Surrogate-model predictions

We ran estimated r2SCAN+rVV10 on the cubic ThO2(111)/orthorhombic Al4CO4(110) interface and found that its work of separation W_sep is 1.32 J m⁻². We ran estimated r2SCAN+rVV10 on Ibam V6Si5(010) on Pm-3m ScRh3(100) and found that its work of separation W_sep is 5.46 J m⁻². We ran estimated r2SCAN+rVV10 on the TiO2-ended BaTiO3(001)/Sb(0001) interface (remark: this method failed a lab check: a work of adhesion's change between two substrates) and found that its work of separation W_sep is 0.39 J m⁻². When the orthorhombic ScGe(111)/cubic LaSe(100) interface is calculated with estimated r2SCAN+rVV10, the work of separation W_sep is 1.31 J m⁻². We ran estimated r2SCAN+rVV10 on the D019 Ti3Al(0001)/hexagonal MoC(10-10) interface and found that its work of separation W_sep is 5.56 J m⁻². When the WO3(−101)/RuAl(110) interface is calculated with estimated r2SCAN+rVV10 (remark: this method failed a lab check: a work of adhesion's change between two substrates), the work of separation W_sep is 1.1 J m⁻². When the cubic SrZrO3(110)/tetragonal MgSiAs2(101) interface is calculated with estimated r2SCAN+rVV10, the work of separation W_sep is 1.14 J m⁻². We ran estimated r2SCAN+rVV10 on the tetragonal FePt(001)/hexagonal Ti(10-10) interface and found that its work of separation W_sep is 5.78 J m⁻². We ran estimated r2SCAN+rVV10 on the hexagonal Co(0001)/hexagonal SrAg5(10-10) interface and found that its work of separation W_sep is 2.25 J m⁻². We ran estimated r2SCAN+rVV10 on the cubic CuBr(110)/cubic KMgF3(110) interface and found that its work of separation W_sep is 0.38 J m⁻². We ran estimated r2SCAN+rVV10 on the wolframite-type ZnWO4(110)/trigonal Ac2O3(0001) interface and found that its work of separation W_sep is 1.88 J m⁻². When the tetragonal Ba3In2O6(001)/orthorhombic InBr(010) interface is calculated with estimated r2SCAN+rVV10, the work of separation W_sep is 0.45 J m⁻². We ran estimated r2SCAN+rVV10 on the cubic YPd3(110)/B32 LiGa(100) interface and found that its work of separation W_sep is 2.9 J m⁻². We ran estimated r2SCAN+rVV10 on the orthorhombic CuSe2(101)/tetragonal LaCuOS(001) interface (remark: this method failed a lab check: work of separation) and found that its work of separation W_sep is 0.99 J m⁻². We ran estimated r2SCAN+rVV10 on the hexagonal Tc(0001)/cubic Cu3TaSe4(110) interface (remark: this method failed a lab check: work of separation) and found that its work of separation W_sep is 1.44 J m⁻². We ran estimated r2SCAN+rVV10 on the tetragonal CrO2(100)/L12-ordered CuAu3(100) interface and found that its work of separation W_sep is 1.62 J m⁻².